ML estimates for possibly hypothetical materials (not first-principles results):

YbScSn [P63mc], neutral Sc vacancy, Sc-rich; ML-r2SCAN; formation enthalpy 1.51 eV
K in Mo at 700 K; ML-r2SCAN; Gibbs energy of GB segregation -2.26 eV
BaO(100) on top of ScTaO₄(010); ML-r2SCAN+rVV10 with HSE06 band edges; ΔEv (BaO relative to ScTaO₄) 1.57 eV
a-(TeO₂)₀.₈₉(BaO)₀.₁₁; ML-r2SCAN+rVV10 (remark: a learned potential made the glass); formation energy E_f -1.29 eV/atom
Na3SnGe2P3 [Cm], (310) surface; ML-r2SCAN; ionization potential 3.98 eV
hexagonal AsSc₂Se [P6₃/mmc, No. 194]; ML-PBEsol with spin–orbit coupling; bulk resistivity at room temperature 24.3 μΩ cm
a-Ta₀.₆₈Mg₀.₃₂O₀.₈₀₈N₀.₈₀₈; ML-r2SCAN+rVV10 (remark: a learned potential made the glass); formation energy E_f -2.13 eV/atom
NaAgNpS3 [P21/m]; ML-r2SCAN; effective mass of electrons 11.2 m₀
monoclinic Bi₅CuS₈ [C2, No. 5], (1 0 1̄) slab; ML-r2SCAN; γ_surf 0.30 J/m^2
monoclinic Al₇GaN₈ [Cm, No. 8]; ML-r2SCAN, quasi-harmonic to first order; direction-averaged linear expansion coefficient αL(300 K) computed with the r2SCAN functional 3.1 10⁻⁶/K
crystalline Mo3WN4 on amorphous SiO2; ML-r2SCAN (remark: a learned potential made the glass; this method failed a lab check); WF_eff 4.17 eV
tetragonal HfNO₃P [P4₁, No. 76], (1 1 0) slab, from the bulk band edges; ML-HSE06; ionization potential 7.81 eV
Tc₃Sb gate on a-HfO₂; ML-r2SCAN (remark: a learned potential made the glass); work per unit area to separate the interface without relaxation 0.62 J/m^2
a-Al₄Sb₁₅Te₈₁; ML-r2SCAN+rVV10 (remark: a learned potential made the glass); formation energy E_f 0.03 eV/atom
tetragonal AsCa₃CsSi [P4̄2₁m, No. 113]; ML-r2SCAN; static εr 14.8
monoclinic HfO₄Ta [P2₁/c, No. 14], (1 1 0) slab; ML-r2SCAN+U; ionization potential 4.30 eV